# A fitted model's guesses for real and hypothetical materials (not calculations)

gallium antimonide (001)/LaIr5 interface by ML-r2SCAN with HSE06 band edges (remark: this method failed a lab check) → n-type barrier height 0.26 eV
V2As9Al (P4/mmm) by ML-r²SCAN → shear modulus of elasticity 53 GPa
Ni host with P solute at T = 900 K by ML-r²SCAN → GB segregation free energy -1.00 eV
amorphous In20P5Te75 by ML-r2SCAN with HSE06's shift (remark: a learned potential made the glass; this method failed a lab check) → estimated Tauc band gap 0.72 eV